Output of a DFT surrogate for materials that may not exist:

We ran ML-DFT-r2SCAN on BaEuZn2O2S2 in P3m1 and found that its spin polarization at E_F is 91 %.